Values estimated by a neural network for possibly hypothetical materials (not calculations):

Calculations on TiAu8Al2 (C2/m) with ML-DFT-r2SCAN yield an enthalpy of formation of -0.26 eV/atom.